| Compound | Theory | Remark | per-atom formation energy [eV/atom] |
|---|---|---|---|
| amorphous C53H27B20 at 2.053 g/cm³ | ML-r²SCAN+rVV10 | a learned potential made the glass | 0.27 |
| amorphous Zr₅₂Mo₄₂Si₆ (at.%) | ML-r2SCAN | a learned potential made the glass | 0.05 |
| amorphous Si₀.₅₈Mg₀.₄₂O₁.₁₁N₀.₃₁ | ML-r²SCAN+rVV10 | a learned potential made the glass | -2.54 |
| amorphous Ta₂O₅–BaO–WO₃ (42.9 mol% Ta₂O₅, 44.3 mol% BaO, 12.9 mol% WO₃) | ML-r²SCAN+rVV10 | a learned potential made the glass | -3.10 |
| amorphous Hf₀.₇₁Al₀.₂₉O₁.₂₆N₀.₄ | ML-r²SCAN+rVV10 | a learned potential made the glass | -3.08 |
| amorphous Te69In21Si10 oxide | ML-r²SCAN+rVV10 | a learned potential made the glass | -1.43 |
| amorphous Ag₂₈Ge₃₀As₄Te₃₈ (at.%) | ML-r²SCAN+rVV10 | a learned potential made the glass | 0.06 |
| amorphous ZnO-SnO₂-In₂O₃ (molar ratio 44.8:45.9:9.3) | ML-r²SCAN+rVV10 | a learned potential made the glass | -1.70 |